Neural-network predictions for materials that may not exist (not first-principles results).

With ML-r2SCAN+U and HSE06, we obtain for MgVP₂O₇ (C2, no. 5) an electronic permittivity of 2.84.
Calculations on ZnCo(PO4)(OH) (P-1) with ML-r2SCAN+U yield a shear modulus of 32.0 GPa.